Output of a DFT surrogate (not simulated directly):

- MgSnO₄H₂ [C2/m, no. 12]: ML-hybrid DFT (HSE06) estimated bandgap 4.8 eV
- CaGeTe₂ [Pmc2₁, no. 26]: ML-hybrid DFT (HSE06) estimated bandgap 1.0 eV
- BTeO₅ [C2/c, no. 15]: ML-hybrid DFT (HSE06) estimated bandgap 2.2 eV
- Re₂Nb₂Ra₃K₂O₁₃ [I4/mmm, no. 139]: ML-hybrid DFT (HSE06) estimated bandgap 1.0 eV
- LuAl₂O₅ [Fdd2, no. 43]: ML-hybrid DFT (HSE06) estimated bandgap 4.3 eV
- Al₂GeS₄ [P4/nnc, no. 126]: ML-hybrid DFT (HSE06) estimated bandgap 2.6 eV
- CdAg₂GeSe₄ [Pc, no. 7]: ML-G0W0 with spin-orbit coupling estimated bandgap 1.2 eV
- BaPtB [P213]: ML-hybrid DFT (HSE06) estimated bandgap 0.0 eV
- Al₂H₆B₃Ti₃P₅O₂₀ [P2₁, no. 4]: ML-HSEsol estimated bandgap 2.7 eV
- ZnDyAsO [P4₂/mnm, no. 136]: an ML model of an optimally tuned hybrid with spin-orbit coupling (remark: 4f levels left out) estimated bandgap 1.8 eV
- Ge4TeSeS6 [P21212]: ML-HSEsol estimated bandgap 2.3 eV
- Ga₂SrO₄ [I4̄2d, no. 122]: ML-hybrid DFT (HSE06) estimated bandgap 4.6 eV
- Ag2SnP2 [P-1]: ML-G0W0 with spin-orbit coupling estimated bandgap 0.4 eV
- Cu₂CeLaO₂S₂ [P4mm, no. 99]: ML-hybrid DFT (HSE06) estimated bandgap 2.5 eV
- Sn₁₀H₁₂N₂Se [P1̄, no. 2]: ML-hybrid DFT (HSE06) estimated bandgap 1.2 eV
- Sc₃SeO₂ [P6₃/mmc, no. 194]: ML-hybrid DFT (HSE06) estimated bandgap 0.0 eV
- Sc₃Sr₂SeBr₁₁ [P2₁, no. 4]: ML-hybrid DFT (HSE06) estimated bandgap 3.9 eV
- Zn₂MgTe₃ [Imm2, no. 44]: ML-hybrid DFT (HSE06) estimated bandgap 2.6 eV
- Al₂EuS₄ [Pccn, no. 56]: ML-hybrid DFT (HSE06) estimated bandgap 3.1 eV
- C24H32AgN8O4P2 [P-1]: ML-hybrid DFT (HSE06) estimated bandgap 3.4 eV
- K3YScAlO6 [C2/m]: ML-DD-r²SCANH with spin-orbit coupling estimated bandgap 7.1 eV
- ordered Mg₀.₂₅Cd₀.₇₅O [Pmn2₁, no. 31]: ML-hybrid DFT (HSE06) estimated bandgap 1.9 eV
- Sn₃Hf₆GeO₂₀ [P2/c, no. 13]: ML-hybrid DFT (HSE06) estimated bandgap 5.1 eV
- CuNi2Se4 [Cmmm]: ML-hybrid DFT (HSE06) estimated bandgap 0.0 eV
- RbHg3F7 [C2/m]: ML-DD-RSH-CAM with spin-orbit coupling estimated bandgap 5.4 eV
- Cs3BiS4 [Pnma]: ML-hybrid DFT (HSE06) estimated bandgap 2.6 eV
- Ga₃NiLi₈O₁₂ [P2, no. 3]: ML-hybrid DFT (HSE06) estimated bandgap 2.2 eV
- Zn₂SiAs₂Se [P4̄, no. 81]: ML-G0W0 with spin-orbit coupling estimated bandgap 2.0 eV
- Cs3V2Bi3F23 [C2/m]: ML-hybrid DFT (HSE06) estimated bandgap 1.0 eV
- InAuMgS₂ [C2/m, no. 12]: ML-hybrid DFT (HSE06) estimated bandgap 0.6 eV
- Mn2AuN [P63/mmc]: ML-hybrid DFT (HSE06) estimated bandgap 0.0 eV
- MnHf4S8 [P63/mmc]: ML-hybrid DFT (HSE06) estimated bandgap 0.0 eV